Learned estimates of DFT results for possibly hypothetical materials.

ML-r²SCAN+rVV10 run on Tl3YS3 (space group P21/c) finished: hole mass = 0.6 m_e
ML-HSE06 with spin–orbit coupling run on interface of Si1−xGex (x = 0.1875) with HgxZn1−xS (x = 0.3125) on a (110) Si0.25Ge0.75 substrate (remark: this method failed a lab check) finished: electron barrier from the first layer into the second = -0.2 eV
ML-r²SCAN run on Sr2CeHg2As4 (strontium cerium mercury arsenide) (space group R-3m) finished: shear modulus = 29 GPa
ML-RPBE run on MnNiIrAl (space group F-43m), (100) surface finished: surface energy = 2.1 J/m²